These notes report only estimates from a machine-learned model of what the named methods would give, not calculations or measurements. Some random noise has been added.

The ML-r2SCAN+rVV10 value of the relaxed interfacial work of separation for the Sn(100)/PtSi(111) interface after the addition of fluorine at a dose of 9.8e14 cm^-2 (remark: this method has passed no lab check, and failed one on pairs that react) is about 0.5 J/m^2.
The ML-DFT-r2SCAN value of the relaxed separation energy per unit area for an overlayer of CuPd(110) on Mo₂N(001) with 8.3 magnesium atoms per square nanometre at the buried interface (remark: not checked against measurements) is 2.4 J/m^2.
In ML-r2SCAN+rVV10, the relaxed work of separation associated with W(110)/TaN-ended Ta₂N(101̄1) with 1.1e15 sulfur atoms per square centimetre between film and substrate (remark: this method has passed no lab check, and failed one on pairs that react) is about 1.8 J/m^2.
Within the ML-DFT-r2SCAN approximation, the relaxed interfacial work of separation for Ga(010) deposited over 1.1e15 carbon atoms per square centimetre on NiSi₂(110) (remark: not checked against measurements) takes the value about 0.82 J/m^2.
Property: impurity-modified work of separation; system: MoO₂(010) coated with Au(001), with 6.8e14 atoms/cm² of sulfur at the boundary (remark: this method has passed no lab check, and failed one on pairs that react); ML-r2SCAN+rVV10 value: 0.50 J/m^2.
Question: For Al-ended V₂AlC(0001) covered first with hydrogen at an areal density of 10.4 nm^-2 and then with TiN(001) (remark: not checked against measurements), what is the relaxed separation work (lower of the values for leaving the impurity on the film or on the substrate) in ML-DFT-r2SCAN? Answer: 0.8 J/m^2.
Result for Sn(100) deposited over 2.9 hydrogen atoms per square nanometre on AlF₃(112̄0) (remark: this method failed a lab check: a work of adhesion's change between two substrates), ML-r2SCAN+rVV10 level, separation energy per unit area (after relaxation, impurity kept on the side that minimizes the energy): 0.4 J/m^2.
The interfacial work of separation for Ru(0001) in contact with β-silicon nitride-structured Si₃N₄(101̄0) across an interface containing carbon at a coverage of 0.79 ML (remark: this method failed its lab check), according to ML-r2SCAN+rVV10, is about 2.8 J/m^2.
We consider the Pt(111)-on-MgAl₂O₄(001) interface carrying 1.4e15 boron atoms per square centimetre (remark: this method failed a lab check: a work of adhesion's change between two substrates), for which the ML-r2SCAN+rVV10 impurity-modified work of separation is about 0.50 J/m^2.
In the ML-DFT-r2SCAN description of Pb(111) deposited over carbon at 1.50 monolayer coverage on MgF₂(110) (remark: not checked against measurements), the relaxed interfacial work of separation is 0.1 J/m^2.
Turning to an interface holding 2.1e14 atoms/cm² of nitrogen between Cu(111) and MoSi-ended Mo₃Si(001) (remark: this method has passed no lab check, and failed one on pairs that react), the ML-r2SCAN+rVV10 relaxed interfacial work of separation amounts to 3.0 J/m^2.
Within ML-DFT-r2SCAN, the relaxed work of separation (impurity left on the energetically preferred surface) for Ir(111) in contact with Al-ended Ti₃AlC₂(0001) across an interface containing a sheet density of 1.1e15 nitrogen atoms per cm² (remark: not checked against measurements) comes to about 3.9 J/m^2.
Method: ML-r2SCAN+rVV10; property: interfacial work of separation (both surfaces relaxed, impurity retained by the one that binds it more strongly); structure: Au(001) bonded to O-ended PtCoO₂(0001) with 13.4 atoms/nm² of carbon in between (remark: this method has passed no lab check, and failed one on pairs that react); value: 1.4 J/m^2.
Going by ML-r2SCAN+rVV10, the relaxed work of separation (cost per unit area of detaching the film, with the impurity on the more favourable face) for CuAu(101) on Ti-ended TiB₂(0001) with sulfur at a coverage of 0.38 ML between them (remark: this method has passed no lab check, and failed one on pairs that react) should be 0.8 J/m^2.
As for Nb(110) on Ta-ended Ta₂B(001) with 9.0 boron atoms per square nanometre where the two meet (remark: this method has passed no lab check, and failed one on pairs that react), the work of separation after relaxation with ML-r2SCAN+rVV10 comes out at 5.26 J/m^2.
Note on a layer of Tl(0001) on a substrate of MoB₂(011̄2) with a sheet density of 3.9e14 boron atoms per cm² sandwiched between them (remark: not checked against measurements): separation energy per unit area (after relaxation, impurity kept on the side that minimizes the energy) with ML-DFT-r2SCAN is 0.91 J/m^2.
The table lists the ML-DFT-r2SCAN film-substrate work of separation (including relaxation, with the impurity remaining on the surface where it is more stable) for La(111) on B-ended ZrB₂(0001) with chlorine impurities at 7.7e14 cm⁻² between them (remark: not checked against measurements) as 2.8 J/m^2.
